Output of a DFT surrogate for real and hypothetical materials.

Within ML-DFT (r2SCAN), V<sub>5</sub>Fe<sub>4</sub>Co<sub>5</sub>B<sub>15</sub>W<sub>6</sub> (space group P2/m) is found to have an electron-phonon resistivity at 300 K of 47 μΩ·cm.
Hf3Fe3SnGe4 (space group P-4m2) was studied in ML-DFT (PBEsol), where its electron-phonon resistivity at 300 K equals 88 μΩ·cm.
Within ML-DFT (r2SCAN), Y<sub>2</sub>BiS (space group Fdd2) is found to have an electron-phonon resistivity at 300 K of 72 μΩ·cm.
Within ML-PBEsol+SOC, Sc<sub>4</sub>Tl<sub>3</sub>Te (space group Cmmm) is found to have an electron-phonon resistivity at 300 K of 42.7 μΩ·cm.
Ba<sub>2</sub>Y<sub>6</sub>Fe<sub>3</sub>Re<sub>6</sub>Pt (space group C2/m) was studied in ML-DFT (PBEsol), where its electron-phonon resistivity at 300 K equals 123 μΩ·cm.
V<sub>3</sub>Ni<sub>20</sub>B<sub>6</sub> (space group Fm-3m) was studied in ML-DFT (r2SCAN), where its electron-phonon resistivity at 300 K equals 58 μΩ·cm.
Ba<sub>8</sub>Pt<sub>2</sub>Au<sub>3</sub> (space group C2/m) was studied in ML-DFT (r2SCAN), where its electron-phonon resistivity at 300 K equals 59 μΩ·cm.
Er<sub>3</sub>In<sub>2</sub>Sn<sub>3</sub> (space group P-62m) was studied in ML-DFT (r2SCAN), where its electron-phonon resistivity at 300 K equals 29.2 μΩ·cm.
Within ML-DFT (r2SCAN), Li<sub>4</sub>Mg<sub>2</sub>ZnAl (space group Cmm2) is found to have an electron-phonon resistivity at 300 K of 8.2 μΩ·cm.
CaLa<sub>3</sub>RhC<sub>2</sub> (space group Cmcm) was studied in ML-DFT (r2SCAN), where its electron-phonon resistivity at 300 K equals 113 μΩ·cm.
Within ML-DFT (r2SCAN), Y2Zr3Ir2 (space group C2/m) is found to have an electron-phonon resistivity at 300 K of 83 μΩ·cm.
Y<sub>3</sub>Te<sub>4</sub> (space group C2/m) was studied in ML-DFT (r2SCAN), where its electron-phonon resistivity at 300 K equals 48 μΩ·cm.
Within ML-DFT (r2SCAN), Th<sub>3</sub>Ni<sub>10</sub>Ge<sub>7</sub>Bi<sub>4</sub> (space group Pm-3m) is found to have an electron-phonon resistivity at 300 K of 57 μΩ·cm.
LaPt2Ga2 (space group I4/mmm) was studied in ML-DFT (PBEsol), where its electron-phonon resistivity at 300 K equals 35.1 μΩ·cm.
Within ML-DFT (r2SCAN), LiCu (space group Pm-3m) is found to have an electron-phonon resistivity at 300 K of 6.8 μΩ·cm.
Within ML-PBEsol+SOC, Li2Ce3Nd4Bi2S7 (space group P-6m2) is found to have an electron-phonon resistivity at 300 K of 62 μΩ·cm.